Surrogate-model predictions

{"compound": "SiC", "space_group": "P63mc", "system": "Sn hopping via vacancies, 4H, on Si's site, paired with a vacancy of Si, charge -1", "method": "ML-HSE06", "migration enthalpy [eV]": 4.18}